{"compound": "non-crystalline SrSiHfBiOx (Sr:Si:Hf:Bi = 42:22:20:16)", "method": "ML-r²SCAN with HSE06's shift", "remark": "a learned potential made the glass; this method failed a lab check", "estimated Tauc gap [eV]": 4.22}
{"compound": "non-crystalline GeYOx (Ge:Y = 55:45)", "method": "ML-r²SCAN with HSE06's shift", "remark": "a learned potential made the glass; this method failed a lab check", "estimated Tauc gap [eV]": 4.84}
{"compound": "non-crystalline ZrSrOx (Zr:Sr = 87:13)", "method": "ML-r²SCAN with HSE06's shift", "remark": "a learned potential made the glass; this method failed a lab check", "estimated Tauc gap [eV]": 5.16}
{"compound": "non-crystalline V–Ge–Te (61 at.% V, 4 at.% Ge and 35 at.% Te)", "method": "ML-r²SCAN with HSE06's shift", "remark": "a learned potential made the glass; this method failed a lab check", "estimated Tauc gap [eV]": 1.92}
{"compound": "non-crystalline ZrPBOx (Zr:P:B = 80:14:6)", "method": "ML-r²SCAN with HSE06's shift", "remark": "a learned potential made the glass; this method failed a lab check", "estimated Tauc gap [eV]": 5.21}
{"compound": "non-crystalline La-Sc-O-N (cation ratio La:Sc = 92:8, N/(N+O) = 0.56)", "method": "ML-r²SCAN with HSE06's shift", "remark": "a learned potential made the glass; this method failed a lab check", "estimated Tauc gap [eV]": 2.59}
{"compound": "amorphous Ge36As8Te56", "method": "ML-r²SCAN with HSE06's shift", "remark": "a learned potential made the glass; this method failed a lab check", "estimated Tauc gap [eV]": 0.47}
{"compound": "non-crystalline SiBaOx (Si:Ba = 87:13)", "method": "ML-r²SCAN with HSE06's shift", "remark": "a learned potential made the glass; this method failed a lab check", "estimated Tauc gap [eV]": 6.64}